Estimated by a model fitted to DFT

ML-r2SCAN+rVV10 gives cerium(001) in contact with Ti-terminated Ti2GaC(0001) (remark: this method has passed no lab check, and failed one on pairs that react) a work of separation of 2.97 J/m². ML-r2SCAN+rVV10 predicts that face-centered cubic rhodium(100) deposited on tetragonal dihafnium silicide (001) has a work of separation of 5.87 J/m². ML-r2SCAN+rVV10 gives ruthenium(0001) in contact with lithium chloride (001) (remark: this method failed a lab check: a work of adhesion's change between two substrates) a work of separation of 0.53 J/m². ML-r2SCAN+rVV10 gives R-3m LiCoO2(0001) on I4122 CdAs2(110) a work of separation of 1.09 J/m². ML-r2SCAN+rVV10 predicts that tetragonal titanium diantimonide (101) deposited on cubic cobalt aluminide (110) has a work of separation of 2.45 J/m². ML-r2SCAN+rVV10 predicts that CsCl-type TiTc(110) deposited on TiAl3-type NbGa3(112) has a work of separation of 4.22 J/m². ML-r2SCAN+rVV10 predicts that Pnma PdSi(101) on Fm-3m Al(111) has a work of separation of 2.21 J/m². ML-r2SCAN+rVV10 gives Pm-3m CoAl(110) on Pm-3m ThRh3(100) a work of separation of 4.52 J/m². ML-r2SCAN+rVV10 predicts that Pm-3m TaIr3(111) on Fm-3m Na2S(111) (remark: this method failed a lab check: work of separation) has a work of separation of 0.72 J/m². ML-r2SCAN+rVV10 predicts that hexagonal SrAg5(0001) deposited on polar orthorhombic zirconia(210) (remark: this method failed a lab check: work of separation) has a work of separation of 1.5 J/m². ML-r2SCAN+rVV10 gives zirconium(0001) in contact with O-terminated PtCoO2(0001) (remark: this method has passed no lab check, and failed one on pairs that react) a work of separation of 5.87 J/m². ML-r2SCAN+rVV10 gives delafossite PtCoO2(0001) deposited on trigonal discandium carbide (10-10) a work of separation of 4.8 J/m².